1. Cu₄EuMgO₈ (I4̄m2): ML-HSE predicted bandgap energy 0.11 eV
2. AlAsSb (Sb fraction 0.8125)/AlSb heterojunction (substrate: Al₀.₀₆₂₅Ga₀.₉₃₇₅Sb(001)): ML-HSE06+SOC (remark: this method failed a lab check) VBO (AlAs₀.₁₈₇₅Sb₀.₈₁₂₅ relative to AlSb) -0.09 eV
3. Ti₄Cs₂O₉ (C2/m): ML-r²SCANh (remark: without LO-TO splitting) highest optical phonon frequency at Γ 946 cm⁻¹
4. CoHg2GaSe4 (I-4), Hg vacancy: ML-r²SCAN with HSE06 band edges (remark: further charges may be stable) (0/-) CTL above the VBM 0.12 eV
5. LiOH (001) on top of BaSnO₃ (100): ML-r²SCAN+rVV10 with HSE06 band edges VBO (LiOH relative to BaSnO₃) -1.33 eV
6. GaGeOI₅ (P1): ML-r²SCAN, quasi-harmonic to first order mean linear thermal expansion coefficient at room temperature from r2SCAN 24.1 ×10⁻⁶ K⁻¹
7. Sr2HfS4 (Pbam), (001) surface: ML-r²SCAN ionisation energy 5.29 eV
8. HfSe (Pnma): ML-r²SCAN electrical resistivity at 300 K 62 μΩ cm
9. BaIn2As2 (P2/m), (001) surface: ML-r²SCAN+rVV10 surface energy 0.68 J/m²
10. CdMg₄S₅ (P2₁/c), (101) face: ML-r²SCAN+rVV10 ionisation energy 5.88 eV
11. ZnBO₃ (C2/c), T = 300 K: ML-r²SCAN+U lattice thermal conductivity without isotope scattering 5.0 W/mK
12. amorphous In-Zn-Sn-O (cation ratio In:Zn:Sn = 68:23:9): ML-r²SCAN+rVV10 (remark: a learned potential made the glass) Young's modulus 108 GPa
13. amorphous Si-Hf-O (cation ratio Si:Hf = 91:9): ML-r²SCAN+rVV10 (remark: a learned potential made the glass) Young's modulus 69 GPa
14. Al₂Mg₂O₅–InGaAs₂ interface: ML-r²SCAN with hybrid band edges (remark: a learned potential made the glass; this method failed a lab check) electron injection barrier 2.71 eV
15. Ga₇Co₃ (Im3̄m), (211) face: ML-r²SCAN workfunction 4.31 eV
16. Ti (101̄1)/1L Bi₂Se₃: ML-r²SCAN+rVV10 with HSE06 band edges (remark: this method failed a lab check) n-type barrier height -0.48 eV